Estimates, from a fitted model

Table. ML-estimated bulk modulus K [gigapascals].
Hf3Mn2Fe6 = 167
HfPt0.92Se0.08 = 191
LiCdAs [F-43m] = 52
Tb3DyAs4 = 85
K2TiO3 = 53
SmScS3 = 82
GeO8W2 = 66
Ti3Rh2P3 = 185